Neural-network predictions for materials that may not exist.

[ML-r2SCAN meta-GGA] Sr₂InSn₃ (space group Cm): spectral reflectance R(λ) at 633 nm = 53.9 %
[ML-r²SCAN+U] V₈Ni₇SnO₂₃ (space group Pmm2): bulk modulus −V(∂P/∂V) = 187 GPa